Surrogate-model predictions

## monoclinic HfO2, interstitial vanadium diffusion, net charge +5
estimated r2SCAN meta-GGA results
migration barrier: 2.16 eV

## wurtzite GaN, pair made of the Co interstitial and C on the N site
ML-HSE06 hybrid DFT results
remark: shallow levels aren't counted
(0/+1) donor level below the conduction band: 1.09 eV

## theta-Al2O3, pair made of Si on the O site and Mg on the Al site
ML-estimated HSE06 hybrid DFT results
complex binding energy ((Mg_Al-Si_O)′ from Mg_Al′ + Si_O^×, positive means attraction): -0.05 eV

## 4H-SiC (space group P63mc), Si on C's site next to a vacancy of Si
estimated HSE06 hybrid DFT results
remark: shallow levels aren't counted
(-2/-1) double acceptor level above the valence band: 2.34 eV

## tetragonal ZrO2, interstitial Co (Co_i) diffusion, triply positive
ML-predicted HSE06 hybrid DFT results
migration barrier: 2.35 eV